Estimates for ideal, clean interfaces

Compound, Functional, Remark, Result
C2/m TiO(20-1) on Pnma SrHfO3(010), ML-predicted r2SCAN+rVV10, this method failed a lab check: work of separation, work of interfacial separation 2.28 J/m²
Y5Si3 (0001)/GaSb (111)A junction, ML-predicted r2SCAN+rVV10, this method failed a lab check: work of separation, work of interfacial separation 2.19 J/m²
NiAl (110)/VN (100) junction, ML-predicted r2SCAN+rVV10, -, work of interfacial separation 1.68 J/m²
NbC (100)/Ru7B3 (11-20) junction, ML-predicted r2SCAN+rVV10, -, work of interfacial separation 3.7 J/m²
TaSi2 (10-11)/BP (110) junction, ML-predicted r2SCAN+rVV10, this method failed a lab check: work of separation, work of interfacial separation 2.35 J/m²
Ti5Si3 (10-11)/PtSi (101) junction, ML-predicted r2SCAN+rVV10, -, work of interfacial separation 3.71 J/m²
NdAlO3 (10-14)/cubic ZrO2 (110) junction, ML-predicted r2SCAN+rVV10, -, work of interfacial separation 2.05 J/m²
MgAu (111)/WP2 (111) junction, ML-predicted r2SCAN+rVV10, -, work of interfacial separation 1.94 J/m²
CoPt (101)/Y2GeO5 (110) junction, ML-predicted r2SCAN+rVV10, this method failed a lab check: work of separation, work of interfacial separation 1.33 J/m²
Ir (111)/Lu (10-10) junction, ML-predicted r2SCAN+rVV10, -, work of interfacial separation 5.07 J/m²
Ni2Si (001)/ZnAl2S4 (110) junction, ML-predicted r2SCAN+rVV10, this method failed a lab check: work of separation, work of interfacial separation 1.37 J/m²
Cu (111)/Li3P (0001) junction, ML-predicted r2SCAN+rVV10, this method failed a lab check: work of separation, work of interfacial separation 1.18 J/m²
WB (001)/ThNi2 (10-10) junction, ML-predicted r2SCAN+rVV10, -, work of interfacial separation 4.25 J/m²
ScRh3 (110)/Ga (001) junction, ML-predicted r2SCAN+rVV10, -, work of interfacial separation 4.15 J/m²
PdCoO2 (0001)/AgGaS2 (103) junction, ML-predicted r2SCAN+rVV10, this method failed a lab check: work of separation, work of interfacial separation 2.64 J/m²
Sn (100)/ZrB2 (10-11) junction, ML-predicted r2SCAN+rVV10, -, work of interfacial separation 2.03 J/m²
P-6m2 ZrTe(11-20) on R-3 YI3(0001), ML-predicted r2SCAN+rVV10, this method failed a lab check: work of separation, work of interfacial separation 0.37 J/m²
Cu(111) on BN(0001) (layered boron nitride structure), ML-predicted r2SCAN+rVV10, this method failed its lab check, work of separation (WoS) 0.42 J/m²
Cs2S3 (010)/tetragonal BaTiO3 (100) junction, ML-predicted r2SCAN+rVV10, -, work of interfacial separation 0.69 J/m²
Re (0001)/Sr3SiO5 (110) junction, ML-predicted r2SCAN+rVV10, this method failed a lab check: work of separation, work of interfacial separation 1.25 J/m²
V2C (111)/Pb (100) junction, ML-predicted r2SCAN+rVV10, -, work of interfacial separation 2.34 J/m²
TaB2 (10-11)/hexagonal MoS2 (0001) junction, ML-predicted r2SCAN+rVV10, this method failed a lab check: work of separation, work of interfacial separation 0.48 J/m²
I4/mmm TiH2(112) on P-3m1 SnS2(0001), ML-predicted r2SCAN+rVV10, this method failed a lab check: work of separation, work of interfacial separation 1.34 J/m²
InPS4 (100)/CaZrO3 (010) junction, ML-predicted r2SCAN+rVV10, -, work of interfacial separation 0.46 J/m²